Cu₂GaUO₆ in Fm-3m, #225
functional: ML-r2SCAN+U
electron effective mass m*: 6.2 m0